SiO2/HfO2 (amorphous, oxide dipole layer with B/Eu = 50/50) / ML-DFT-r2SCAN (remark: a learned potential made the glass; this method failed a lab check; the HfO2 is largely crystalline) / threshold shift -0.340 V
Er3CuSiS7 (P63), S vacancy (V(S)) diffusion, ion charge: -2, path: the easiest / ML-r2SCAN+rVV10 on a learned potential's paths / migration barrier 1.02 eV
BaRhIn4 (Pmma) / ML-r2SCAN+rVV10 / shear modulus 31.9 GPa
BaSi4Ge4 (F-43m), neutral Si vacancy, Si-rich / ML-DFT-r2SCAN / formation energy 1.20 eV
InAl2BiSb2 (I-4m2), (110)-oriented surface / ML-r2SCAN+rVV10 / ionization energy 4.79 eV
Zr6ZnGe (Pm-3), (321) surface / ML-DFT-r2SCAN / work function 3.51 eV
Sn2BReTe6 (P2/c) / ML-DFT-r2SCAN / formation energy -0.05 eV per atom
YKMgF6 (P42nm) / ML-DFT-r2SCAN / electronic permittivity 1.97
Ca4PdAl3 (Pmm2) / ML-DFT-r2SCAN / estimated band gap 0.00 eV
KVO3·H2O (Pna21) / ML-HSEsol / estimated band gap 4.83 eV
ScMnB3C (Pbam), C vacancy (V(C)) diffusion, path: the easiest / ML-r2SCAN on a learned potential's paths / migration barrier 2.91 eV
Ca2TaN3 (Cmc21), neutral N vacancy, N-rich / ML-DFT-r2SCAN / formation energy 4.11 eV
C6H3FN2O5 (P-1) / ML-r2SCAN+rVV10 / hole mass 8.4 m_e
MgLa on β-Ga2O3(-201) / ML-DFT-r2SCAN / interface energy -6.06 J/m²
Fe2OCl2 (Fddd) / ML-HSE06, on the structure from r2SCAN+U / electronic permittivity 3.70
V (Im-3m), dilute Zr solute / ML-DFT-r2SCAN / heat of solution from its element 1.18 eV